Surrogate-model predictions

Ba3V2O8(0001) (R-3m) with a BaAgSb(0001) (P6_3/mmc) overlayer
functional: ML-estimated r2SCAN+rVV10
work of separation W_sep: 0.7 J/m^2

Au(111) (Fm-3m) with a ZrPtGe(100) (Pnma) overlayer
functional: ML-estimated r2SCAN+rVV10
work of separation W_sep: 3.3 J/m^2

K2PtCl6(100) (Fm-3m) with an Ag2SiO3(001) (P2_12_12_1) overlayer
functional: ML-estimated r2SCAN+rVV10
work of separation W_sep: 0.9 J/m^2

RuAl2(001) (Fddd) with a Li2S(111) (Fm-3m) overlayer
functional: ML-estimated r2SCAN+rVV10
work of separation W_sep: 0.6 J/m^2

K2PdCl4(001) (P4/mmm) with a TaMoN(001) (P4/nmm) overlayer
functional: ML-estimated r2SCAN+rVV10
remark: this method failed a lab check: work of separation
work of separation W_sep: 0.9 J/m^2

ZnGeP2(110) (I-42d) with a MgSc2S4(110) (Fd-3m) overlayer
functional: ML-estimated r2SCAN+rVV10
work of separation W_sep: 0.7 J/m^2

Si(110) (Fd-3m) with a PdSb2(110) (Pa-3) overlayer
functional: ML-estimated r2SCAN+rVV10
remark: this method failed a lab check: work of separation
work of separation W_sep: 2.3 J/m^2

Ru(10-10) (P6_3/mmc) with a V3S(110) (I-42m) overlayer
functional: ML-estimated r2SCAN+rVV10
work of separation W_sep: 4.9 J/m^2

In(101) (I4/mmm) with a K(110) (Im-3m) overlayer
functional: ML-estimated r2SCAN+rVV10
work of separation W_sep: 0.8 J/m^2

Fd-3m Ge(111) on I4/mmm Th2N2Te(101)
functional: ML-estimated r2SCAN+rVV10
work of separation W_sep: 1.2 J/m^2

Sr(001) in contact with Pt-terminated delafossite-type PtCoO2(0001)
functional: ML-estimated r2SCAN+rVV10
remark: this method has passed no lab check, and failed one on pairs that react
work of separation W_sep: 3.3 J/m^2

Pm(0001) (P6_3/mmc) with a RuB2(001) (Pmmn) overlayer
functional: ML-estimated r2SCAN+rVV10
work of separation W_sep: 3.5 J/m^2

SiGe(110) (F-43m) with a TiSi2(010) (Cmcm) overlayer
functional: ML-estimated r2SCAN+rVV10
remark: this method failed a lab check: work of separation
work of separation W_sep: 2.5 J/m^2

Pm-3m FeNi3(111) on P-3m1 Ag2F(10-10)
functional: ML-estimated r2SCAN+rVV10
work of separation W_sep: 2 J/m^2

LaBi(100) (Fm-3m) with a Pt2Ge3(100) (Pnma) overlayer
functional: ML-estimated r2SCAN+rVV10
work of separation W_sep: 1.6 J/m^2

CaCN2(01-12) (R-3m) with a GdGaO3(100) (Pnma) overlayer
functional: ML-estimated r2SCAN+rVV10
work of separation W_sep: 1.5 J/m^2

Pca21 HfO2(100) on R-3c TeO3(01-12)
functional: ML-estimated r2SCAN+rVV10
work of separation W_sep: 2.8 J/m^2

Cu2ZnSnS4(100) (I-4) with a TaIr3(100) (Pm-3m) overlayer
functional: ML-estimated r2SCAN+rVV10
remark: this method failed a lab check: work of separation
work of separation W_sep: 3 J/m^2

YSi2(10-11) (P6/mmm) with a Li(110) (Im-3m) overlayer
functional: ML-estimated r2SCAN+rVV10
work of separation W_sep: 1.5 J/m^2

Na(110) in contact with ilmenite-type MgTiO3(10−14)
functional: ML-estimated r2SCAN+rVV10
remark: this method failed a lab check: a work of adhesion's change between two substrates
work of separation W_sep: 0.6 J/m^2

P4/nmm BaHfN2(001) on Fm-3m RbF(100)
functional: ML-estimated r2SCAN+rVV10
work of separation W_sep: 0.8 J/m^2

P-62m Yb3Si5(10-11) on I4/mmm TaNi2(001)
functional: ML-estimated r2SCAN+rVV10
work of separation W_sep: 3.3 J/m^2

Fm-3m NiSi2(111) on P4/mmm PdHg(111)
functional: ML-estimated r2SCAN+rVV10
work of separation W_sep: 2.6 J/m^2

K2PtS2(011) (Immm) with a GeSe(001) (Pnma) overlayer
functional: ML-estimated r2SCAN+rVV10
work of separation W_sep: 0.3 J/m^2